Machine-learning estimates, not calculations

{"compound": "SiC", "system": "F(Si) diffusing via V(Si) in charge state +1, 3C", "method": "ML-estimated r2SCAN", "migration energy [eV]": 5.85}